ML-HSE06 + SOC gives ZnS0.3125Se0.1875Te0.5/AlAs0.375P0.625 on GaAs(001) (remark: this method failed a lab check) a conduction-band offset (AlAs0.375P0.625 minus ZnS0.3125Se0.1875Te0.5) of -0.47 eV.
ML-HSE06 + SOC gives the junction between CdS0.125Se0.875 and In0.4375Al0.5625Sb on InAs(001) (remark: this method failed a lab check) a conduction-band offset (In0.4375Al0.5625Sb minus CdS0.125Se0.875) of 1.16 eV.